Estimates for ideal, clean interfaces

[ML-predicted r2SCAN+rVV10] monoclinic titanium trisulfide (001) on top of cubic gallium arsenide (110): interface separation energy = 0.2 J/m2
[ML-predicted r2SCAN+rVV10] orthorhombic Sr2SnS4(100) on top of orthorhombic scandium(III) telluride (001): interface separation energy = 0.6 J/m2
[ML-predicted r2SCAN+rVV10] B35 CoSn(0001) on top of rosiaite-type lead metaantimonate (11-20) (remark: this method failed a lab check: work of separation): interface separation energy = 2.5 J/m2
[ML-predicted r2SCAN+rVV10] 3C-Ag(100) on top of cubic cesium bromide (100) (remark: this method failed a lab check: work of separation): interface separation energy = 0.4 J/m2
[ML-predicted r2SCAN+rVV10] TiAl-terminated Ti3AlC(001)/palladium(001) interface (remark: this method has passed no lab check, and failed one on pairs that react): work of interfacial separation per unit area = 4.5 J/m2
[ML-predicted r2SCAN+rVV10] body-centered cubic niobium(110) on top of cubic silicon(100) (remark: this method failed a lab check: work of separation): interface separation energy = 3.7 J/m2
[ML-predicted r2SCAN+rVV10] face-centered cubic gold(110) on top of orthorhombic beryllium silicon nitride (010) (remark: this method failed a lab check: work of separation): interface separation energy = 1.4 J/m2
[ML-predicted r2SCAN+rVV10] face-centered cubic palladium(100) on top of rhombohedral strontium nitride iodide (10-14) (remark: this method failed a lab check: work of separation): interface separation energy = 1.5 J/m2